## amorphous (HfO₂)₀.₅₃₆(La₂O₃)₀.₁₇₆(Ta₂O₅)₀.₁₃₁(ZrO₂)₀.₁₅₇
ML-r²SCAN with HSE06's shift results
remark: a learned potential made the glass; this method failed a lab check
estimated Tauc bandgap Eg: 5.1 eV

## cubic La₇Zn (Fm3̄m)
ML-DFT (r2SCAN) results
plasma frequency ωp: 3.2 eV

## TbNiAl (P-62m), (10-11) surface
ML-DFT (r2SCAN) results
γ_surf: 1.5 J/m^2

## rhombohedral C₁₂CrCs₄LiNi₂O₁₂ (R3̄m)
ML-DFT (r2SCAN) results
B0: 24 GPa